Estimates, from a fitted model

For each compound: ML-estimated Young modulus [GPa]; ML-estimated formation enthalpy [eV/atom]
Hf3Al1.2Si0.8 210 -0.61
Cu$_{2}$In$_{0.12}$Ge$_{0.88}$Se$_{3}$ 56 -0.31
Ag$_{2}$Ga$_{0.2}$Sn$_{0.8}$Se$_{3}$ 32 -0.29
Si$_{0.51}$Ge$_{0.49}$ 140 -0.05
TaMoW 290 -0.10
Fe2.27Ge1.73N0.86 190 -0.14
EuSn9Co2 90 -0.26
Mo2O 220 -0.75
Y$_{2}$CdOsO$_{6}$ 150 -2.6
Hf$_{0.07}$Ti$_{0.93}$ 120 -0.03
SrPd$_{2}$S$_{5}$ 57 -0.79
Cu$_{2}$Al$_{0.24}$Ge$_{0.76}$Se$_{3}$ 64 -0.37
SrBi$_{2}$Al$_{2}$O$_{7}$ 90 -2.5
Ti$_{0.8}$Al$_{0.2}$N 460 -1.7
Rh$_{3}$HgOs 240 0.04
Ag$_{2}$S$_{0.99}$Te$_{0.01}$ 34 -0.11
Cu$_{3}$In 100 -0.06
Hf0.34Nb0.66B2 (P6/mmm) 547 -0.9
HfV$_{4}$C$_{5}$ 440 -0.62
Nb$_{0.3}$Zr$_{0.7}$B$_{2}$ 537 -1.0
InPt$_{2}$ 160 -0.49
RbBC 140 -0.02
Ti$_{0.8}$Ta$_{0.2}$C 490 -1.0
PrCo4Sb12 (Im-3, cubic) 140 -0.27